Machine-learning estimates, not calculations

When the Ac(100)/WSi2(101) interface is calculated with ML-r²SCAN+rVV10, the work of separation is 2.5 J/m².